According to ML-r²SCAN+rVV10, CdGaBr4 (P-1) has a hole mass of 3 m0. According to ML-r²SCAN+rVV10, CsK2Ca2Hg2I4Cl7 (P-1) has a hole mass of 4 m0. At the ML-r²SCAN level, Gd2ScAlO6 (P6_3mc) shows a hole mass of 2.2 m0. According to ML-HSE06 with spin-orbit coupling where it matters, averaged at 300 K, over all directions, SrMgSbF (P2_1/c) has an average effective mass of holes with the HSE06 hybrid functional of 0.5 m0. At the ML-r²SCAN level, Rb4Co2W2N7 (P-1) shows a hole mass of 6 m0. According to ML-r²SCAN+rVV10, SrSn2Se4 (Pnma) has a hole mass of 1.2 m0. According to ML-r²SCAN+rVV10, Y2BrCl2 (C2/m) has a hole mass of 6 m0. According to ML-HSE06 + spin-orbit coupling, Pt3V2Se8 (Pbam) has a hole mass of 1.4 m0. At the ML-r²SCAN+U level, Cu2MnF8 (Fmm2) shows a hole mass of 6 m0. At the ML-r²SCAN+rVV10 level, Ta(SH)S (P2_1/m) shows a hole mass of 0.9 m0. According to ML-r²SCAN, Cu3MgYSe4 (P-43m) has a hole mass of 1.3 m0. At the ML-r²SCAN+rVV10 level, PCl7 (Pnma) shows a hole mass of 5 m0. According to ML-r²SCAN, K2SrPa2O7 (I4/mmm) has a hole mass of 1.8 m0. At the ML-r²SCAN level, HoNbO4 (I4_1/a) shows a hole mass of 2.6 m0. According to ML-r²SCAN, LuHf2O5I (P-1) has a hole mass of 1.0 m0. According to ML-r²SCAN, Hf14MgInSi7O44 (P-1) has a hole mass of 21 m0. At the ML-r²SCAN+rVV10 level, WO2F2 (R3c) shows a hole mass of 3.2 m0. According to ML-r²SCAN, Cu5AlO4 (C2) has a hole mass of 3.0 m0. According to ML-r²SCAN+rVV10, Ho2Mg4Se6S (Fd-3m) has a hole mass of 0.9 m0. According to ML-r²SCAN, TlCoSiS4 (P2_1) has a hole mass of 3.0 m0. At the ML-r²SCAN+rVV10 level, BiSiTe3 (R-3) shows a hole mass of 0.5 m0. According to ML-r²SCAN+rVV10, C5H4CoNO3P (P2_1/c) has a hole mass of 15 m0. At the ML-r²SCAN+rVV10 level, KSrTaS4 (P2_1/m) shows a hole mass of 1.4 m0. At the ML-r²SCAN+rVV10 level, C8H8Cl2PbN4S2 (C2/c) shows a hole mass of 4 m0.